Estimates for ideal, clean interfaces

We ran estimated r2SCAN+rVV10 on I-43d Cu15Si4(110) on Fm-3m Rb2PtCl6(110) (remark: this method failed a lab check: work of separation) and found that its ideal work of separation (W_sep) is 0.82 J m⁻².